Machine-learning estimates, not calculations

1. HfZrO4 [Pc], Sr-on-Zr substitution paired with one C atom in place of a host O atom at nearest-neighbour distance, an ordered alloy: estimated HSE06 charge-conserving binding energy for C_O(+6) + Sr_Zr(-2) → C_O–Sr_Zr(+4) 2.8 eV
2. zinc-blende GaAs, complex of a C atom occupying a Ga site and Cu on the Ga site: ML-HSE06 fixed-charge binding energy (q = 0) 0.55 eV
3. 4H-SiC, complex of Si-site vanadium and Si-site Sn: ML-HSE06 binding energy of the complex (positive means attraction) for EF = Ev + Eg/2 0.09 eV
4. m-HfO2, complex of Ta substituting for Hf and the Fe_Hf substitutional defect at nearest-neighbour separation: surrogate HSE06 binding energy with pair and constituents neutral 3.74 eV
5. θ-Al2O3, substitutional Ta on the Al sublattice paired with a missing O atom: ML-HSE06 fixed-charge binding energy for Ta_Al(+1) + v_O(0) → Ta_Al–v_O(+1) 1.05 eV
6. crystalline InGaZnO4, with Ga and Zn ordered in rows, La_Ga-Mg_In complex: estimated HSE06 complex binding energy, La_Ga(0) + Mg_In(-1) → La_Ga–Mg_In(-1) 0.14 eV
7. alpha-quartz SiO2, one Ge atom in place of a host Si atom with an extra Be atom between lattice sites as its nearest neighbour: ML-HSE06 pair binding energy at total charge +1 1.68 eV
8. rhombohedral LaAlO3, single N interstitial and B occupying one Al site side by side: surrogate HSE06 complex binding energy with E_F at mid-gap 0.84 eV
9. germanium, Mo_Ge-P_Ge pair: ML-predicted HSE06 binding energy (positive if they attract) (Mo_Ge(0) + P_Ge(+1) + e⁻ → Mo_Ge–P_Ge(0)) 0.44 eV
10. diamond cubic Si [Fd-3m], Pt_Si-Ni_i complex: ML-HSE06 binding energy (positive if they attract) (Fermi level at mid-gap) 0.53 eV
11. rutile TiO2 [P42/mnm], F_O-Fe_i complex: surrogate HSE06 energy gain upon F_O(+1) + Fe_i(+3) → F_O–Fe_i(+4) -0.13 eV
12. beta-Ga2O3, Zr_Ga-Ni_i complex: ML-HSE06 defect-pair binding energy for Zr_Ga(+1) + Ni_i(0) → Zr_Ga–Ni_i(+1) 0.07 eV
13. monoclinic ZrO2 [P21/c], substitutional W on the Zr site and the F_i defect side by side: estimated HSE06 binding energy of the pair in charge state -1 0.09 eV
14. hexagonal La2O3, Si_La-H_i pair: estimated HSE06 stabilization energy of the pair in Si_La(+1) + H_i(+1) → Si_La–H_i(+2) 0.67 eV
15. wurtzite ZnO [P63mc], As on O's site next to interstitial Cl: ML-HSE06 association energy for As_O(+1) + Cl_i(+1) → As_O–Cl_i(+2) 0.11 eV
16. zinc-blende GaSb, C_Sb-V_Sb pair: surrogate HSE06 binding energy of the neutral pair 0.95 eV
17. wurtzite AlN, first-neighbour pair formed by the Ge_Al substitutional defect and substitutional Br on the N site: ML-HSE06 binding energy (positive if they attract) (Fermi level at the conduction band's bottom) 1.33 eV
18. wurtzite GaN [P63mc], Si on the N site next to a Na interstitial: surrogate HSE06 complex binding energy, Si_N(+3) + Na_i(+1) → Si_N–Na_i(+4) -0.5 eV
19. bixbyite In2O3, nearest-neighbour configuration of a single Ni interstitial and a single Si atom replacing O: ML-predicted HSE06 binding energy (positive if they attract) (Fermi level at the host's own trapped hole's level) -3.72 eV
20. zinc-blende InP [F-43m], N substituting for P immediately neighbouring As occupying one In site: ML-predicted HSE06 energy gain upon As_In(+1) + N_P(0) → As_In–N_P(+1) 0.28 eV
21. ceria (CeO2), Al_Ce substitution paired with Ca in place of one Ce atom: ML-HSE06 binding energy (positive if they attract) (between neutral defects) 1.17 eV
22. β-Si3N4, Ge_Si-P_Si pair: estimated HSE06 pair binding energy for a Fermi level at the valence band's top 0.05 eV
23. alpha-quartz GeO2 [P3121], Mo on Ge's site next to interstitial N: estimated HSE06 binding energy (attraction positive) for Mo_Ge(0) + N_i(-1) → Mo_Ge–N_i(-1) 1.54 eV
24. bulk hexagonal BN, phosphorus replacing a boron atom next to a lithium interstitial: surrogate HSE06 binding energy (positive if they attract) (P_B(0) + Li_i(+1) → P_B–Li_i(+1)) 1.12 eV